Estimated by a model fitted to DFT

[ML-predicted r²SCAN+rVV10] Cu(100) (Fm-3m) on top of LiTa3O8(110) (C2/c) (remark: this method failed a lab check: work of separation): work of separation = 0.7 J/m²
[ML-predicted r²SCAN+rVV10] Ir2P(100) (Fm-3m) on top of TiSi2(001) (Cmcm): work of separation = 5.24 J/m²
[ML-predicted r²SCAN+rVV10] TiO(201) (C2/m) on top of NaInSe2(10-14) (R-3m) (remark: this method failed a lab check: work of separation): work of separation = 2.05 J/m²
[ML-predicted r²SCAN+rVV10] Cmcm ScSi(010) on F-43m LiZnP(110) (remark: this method failed a lab check: work of separation): work of separation = 1.59 J/m²
[ML-predicted r²SCAN+rVV10] Ti4O5(001) (I4/m) on top of TiAlN2(001) (P4/mmm) [rock salt (100)]: work of separation = 3.77 J/m²
[ML-predicted r²SCAN+rVV10] Pt2Te3(0001) (R-3m) on top of YCu5(10-10) (P6/mmm): work of separation = 1.6 J/m²
[ML-predicted r²SCAN+rVV10] I-4 Ti3Ge(110) on Fm-3m Th(100): work of separation = 2.67 J/m²
[ML-predicted r²SCAN+rVV10] Rb2Se(111) (Fm-3m) on top of CdAs2(110) (I4122): work of separation = 0.84 J/m²
[ML-predicted r²SCAN+rVV10] HfN(100) (Fm-3m) on top of Fe(110) (Im-3m): work of separation = 2.91 J/m²
[ML-predicted r²SCAN+rVV10] Nb3Sn(111) (Pm-3n) on top of Zr(0001) (P63/mmc): work of separation = 3.49 J/m²
[ML-predicted r²SCAN+rVV10] HfTe2(0001) (P-3m1) on top of SrAs(10-10) (P-62m) (remark: this method failed a lab check: work of separation): work of separation = 0.65 J/m²
[ML-predicted r²SCAN+rVV10] Nb(110) (Im-3m) on top of InGaSb2(100) (P-4m2) [zincblende (110)] (remark: this method failed a lab check: work of separation): work of separation = 2.4 J/m²